1. Ni2Sn in P-62m, Ni and Sn on each other's sites, charge: 0: ML-r2SCAN antisite pair formation energy (nearby sites) 1.9 eV
2. Cu2NbTe3 in C2/m, no. 12, (Cu_Nb + Nb_Cu) defect complex, charge: 0: ML-r2SCAN antisite pair formation energy (nearby sites) 2.1 eV